Neural-network predictions for materials that may not exist.

- MgMnTi2O6 (R3): ML-HSE06 hybrid DFT G-modulus 82 GPa
- Ba4Ca2MnPt3O14 (P-3m1, #164), at 300 K: ML-r2SCAN+U isotopically pure lattice thermal conductivity 3.4 W/mK
- amorphous Bi0.54Mg0.46O1.27: ML-r2SCAN+rVV10 (remark: a learned potential made the glass) energy of formation -1.91 eV/atom
- RbSrMnBr5 (C2/c, #15): ML-r2SCAN+U electron effective mass 0.45 m₀
- BaSnO3 (100) with an AlB2-type YSi2 (11-20) overlayer: ML-r2SCAN+rVV10 with HSE06 band edges (remark: this method failed a lab check) n-type barrier height -0.52 eV
- ZnSbNbO6 (P-31c, #163): ML-HSE06 hybrid DFT ε_∞ 4.37
- amorphous Bi58Co42 oxynitride with 32% N: ML-r2SCAN+rVV10 (remark: a learned potential made the glass) energy of formation -0.93 eV/atom
- Mo (100)/MgS (100), fit 2: ML-r2SCAN+rVV10 (remark: this method failed a lab check) work of separation 1.57 J m-2
- CdS0.6875Se0.3125/MgS0.25Se0.75 on a (001) ZnSe substrate: ML-HSE06 with spin–orbit coupling (remark: this method failed a lab check) CBM of MgS0.25Se0.75 relative to CdS0.6875Se0.3125 1.29 eV
- CdZn3Sb2Te3 (P2221): ML-r2SCAN+rVV10 E_f -0.33 eV/atom
- LaScO3/SrHf0.25Sn0.75O3 on a (001) BaTiO3 substrate: an ML model of a dielectric-dependent hybrid with spin–orbit coupling (remark: this method failed a lab check) CBM of SrHf0.25Sn0.75O3 relative to LaScO3 -1.42 eV
- Sr2CaO3 (P-3m1, #164), Ho substituting for Ca, in the growth that favours it most: ML-r2SCAN with HSE06 band edges (remark: further charges may be stable) energy of defect formation with the Fermi level at the gap centre -1.72 eV
- TiN (001) in contact with baddeleyite-type HfO2 (001): ML-r2SCAN+rVV10 with HSE06 band edges n-type barrier height 1.23 eV
- MgPdF6 (21-3-2)/cubic HfO2 (110): ML-r2SCAN+rVV10 (remark: this method failed a lab check) work of separation 1.07 J m-2
- SbCl4F (I-4, #82): ML-r2SCAN+rVV10 predicted E_gap 2.10 eV
- SrHf0.25Ti0.75O3/LaScO3 on a (001) SrTiO3 substrate: an ML model of a dielectric-dependent hybrid with spin–orbit coupling (remark: this method failed a lab check) VBM of SrHf0.25Ti0.75O3 relative to LaScO3 -0.04 eV
- Si5O4Se6 (C222_1, #20): ML-r2SCAN meta-GGA hole effective mass m_h* 2.10 m₀
- Ca5ZnTe6 (C2/m), Te vacancy, in the growth that favours it most: ML-r2SCAN+rVV10 with HSE06 band edges (remark: further charges may be stable) energy of defect formation with the Fermi level at the gap centre 2.29 eV
- Hf15CuNi3Sb12 (Pm, #6): ML-r2SCAN+rVV10 predicted E_gap 0.00 eV
- largely disordered Lu–a-ZrO2 interface, interfacial oxygen 4.5 nm⁻²: ML-r2SCAN meta-GGA (remark: a learned potential made the glass) unrelaxed W_sep 5.44 J m-2
- amorphous YBaOxNy (Y:Ba = 51:49, O:N = 64:36): ML-r2SCAN+rVV10 (remark: a learned potential made the glass) density (d) 5.16 g cm⁻³
- BaZrSiO5 (C2/c, #15): ML-r2SCAN meta-GGA static dielectric constant κ 22.0
- Li2MgSnSe4 (P2_1, #4), (100) surface plane: ML-r2SCAN meta-GGA ionization potential (IP) 6.19 eV
- Re(0001) on SiO2(111) (α-cristobalite structure): ML-r2SCAN+rVV10 with HSE06 band edges n-type barrier height 4.54 eV
- CaY5U9Ni2N21 (P4mm, #99): ML-DFT (PBEsol) E_f -1.39 eV/atom
- Bi2SbTe4 (R-3m, #166), (10-14) surface plane: ML-r2SCAN+rVV10 specific surface energy 0.30 J m-2
- OsU16S7O56 (P4/mmm, #123): ML-HSE06 hybrid DFT predicted E_gap 1.65 eV
- amorphous SiScOxNy (Si:Sc = 66:34, O:N = 93:7): ML-HSE06 hybrid DFT (remark: a learned potential made the glass) predicted electronic gap counting tail states 4.90 eV
- CsSrAlSb2 (P2/m, #10), (101) surface plane: ML-r2SCAN meta-GGA ionization potential (IP) 3.07 eV
- Ag2BeSiTeSe3 (P1, #1): ML-HSE06 hybrid DFT predicted E_gap 2.22 eV
- Mg6Sc5Ga9Cu2Ir12 (P3m1): ML-r2SCAN meta-GGA predicted E_gap 0.00 eV
- RhPt6Zn (P4/mmm, #123), (113) surface plane: ML-r2SCAN meta-GGA specific surface energy 1.84 J m-2